Estimated by a model fitted to DFT

Compound & Symmetry & System & Theory & Remark & Transition level ε(2+/+) measured down from the CBM [eV] \\
\hline
alpha-Al2O3 & R-3c & As on O's site next to Ti on Al's site & ML-estimated HSE06 & shallow levels aren't counted & 6 \\